Note: every value here is a machine-learned estimate of the named method's result; none was calculated or measured. Some random noise has been added.

For C with Zn on a host lattice site sitting right next to substitutional Sn on the C site, the pairing energy (isolated neutral defects minus neutral pair, positive if bound) at the ML-estimated HSE06 level of theory is about 2.2 eV.
For the binding energy (cost of moving the two defects far apart, all species neutral) for N at a site normally held by O and Cu substituting for Mg on neighbouring sites in rock-salt MgO, the ML-estimated HSE06 value is 0.6 eV.
Property: neutral complex binding energy; system: the N-on-Se substitution and Sn at a site normally held by W in adjacent positions in the monolayer WSe2 lattice; ML-estimated HSE06 value: about 0.76 eV.
With exchange and correlation described by ML-estimated HSE06, the neutral-pair binding energy (positive when the pair is more stable than its separate neutral parts) for a single Au interstitial directly beside a single As atom replacing Ga in β-Ga2O3 is 1.57 eV.
In this work, the defect binding energy (pair and separate parts all uncharged, positive means bound) for a pair of adjacent defects in diamond comprising one F atom in place of a host C atom and Ca at a site normally held by C at the ML-estimated HSE06 level is 7.4 eV.
The ML-estimated HSE06 functional places the pairing energy (isolated neutral defects minus neutral pair, positive if bound) for Si3N4 with a single Ga atom replacing Si sitting right next to the Se-on-N substitution at 5.2 eV.
Turning to a complex of Ti at an interstitial site and Li on the C sublattice at nearest-neighbour separation in diamond, the ML-estimated HSE06 neutral-pair binding energy amounts to 10.5 eV.
As for the first-neighbour pair formed by a single Pd interstitial and an interstitial Mn atom in bulk 2H-WS2, the binding energy (energy released when two neutral defects form a neutral pair) with ML-estimated HSE06 comes out at 1.1 eV.
The value we adopt for the ML-estimated HSE06 binding energy (energy released when two neutral defects form a neutral pair) of a complex of a single Ta interstitial and a single O interstitial at nearest-neighbour separation in GeO2 (P3121) is 3.5 eV.
Result for the Mo interstitial in the first coordination shell of Sb on the F sublattice in fluorite CaF2, ML-estimated HSE06 level, defect-pair binding energy (all species neutral, positive for attraction): 4.18 eV.
The defect-pair binding energy (all species neutral, positive for attraction) that ML-estimated HSE06 assigns to substitutional Y on the Ce site directly beside substitutional Cu on the Ce site in fluorite CeO2 is about 0.25 eV.
For N occupying one O site next to interstitial Co in ZnO (P63mc), the neutral-pair binding energy at the ML-estimated HSE06 level of theory is 2.2 eV.
For the nearest-neighbour configuration of the O monovacancy and Re substituting for Ti in rutile TiO2 (remark: all defects neutral), ML-estimated HSE06 gives the defect-pair binding energy as 1.0 eV.
The ML-estimated HSE06 result for the neutral-pair binding energy of Ba substituting for Sn and an interstitial Pd atom in adjacent positions in the SnO2 (P42/mnm) lattice is about 4.5 eV.
According to ML-estimated HSE06, the pair stabilization energy (energy saved by combining two neutral defects into a neutral complex) for interstitial Co paired with an interstitial Al atom at nearest-neighbour distance in InGaAs2 equals about 1.6 eV.
The value we adopt for the ML-estimated HSE06 defect-pair binding energy of the nearest-neighbour configuration of one Ti atom in an interstitial position and substitutional Te on the O site in bixbyite Y2O3 (remark: all defects neutral) is 0.60 eV.
Note that the ML-estimated HSE06 pair binding strength (energy by which the neutral pair lies below its separate neutral constituents) for a single F interstitial as a nearest neighbour of one Ru atom in place of a host Sn atom in litharge-type SnO is about 1.1 eV.
If ML-estimated HSE06 is used for Bi at a site normally held by Al with a single W interstitial as its nearest neighbour in α-Al2O3, the resulting binding energy (drop in energy from two distant neutral defects to one neutral pair) is 1.4 eV.
